Surrogate-model predictions

estimated HSE06 hybrid DFT gives interstitial N next to interstitial Zr in monoclinic ZrO2 (space group P21/c) a binding energy Eb (Fermi energy at the conduction band edge, energy released on pairing) of 0.64 eV. ML-estimated HSE06 hybrid DFT predicts that a magnesium-on-silicon substitution next to a selenium-on-oxygen substitution (MgSi–SeO) in Si2N2O (space group Cmc21) (remark: shallow levels aren't counted) has a trap level Et − Ev (0/−1) of 2.3 eV. estimated HSE06 hybrid DFT predicts that iron at an interstitial site next to oxygen at an interstitial site (Fe_i–O_i) in Si-I has a binding energy Eb (Fermi energy at the valence band edge, energy released on pairing) of 0.44 eV. ML-estimated HSE06 hybrid DFT gives a tantalum-on-hafnium substitution next to a titanium-on-hafnium substitution (TaHf–TiHf) in monoclinic HfO2 (remark: shallow levels aren't counted) a trap level Et − Ev (−2/−3) of 5.63 eV.